Properties predicted by machine learning for possibly hypothetical materials (not calculations)

[ML-r2SCAN meta-GGA] TlBa2RhNb2O9 (space group No. 164): formation energy = -2.57 eV/atom
[ML-HSE06 + SOC] In0.5625Al0.4375As0.9375P0.0625/InAs heterojunction on InP(001) (remark: this method failed a lab check): electron barrier from the first layer into the second = -0.63 eV
[ML-r2SCAN meta-GGA] Sc6Ni7Ga16(110) surface (space group No. 225): surface energy = 1.40 J/m2
[ML-r2SCAN meta-GGA] Zr2Si contact on AlGaN2(000-1): interface energy = -0.60 J/m²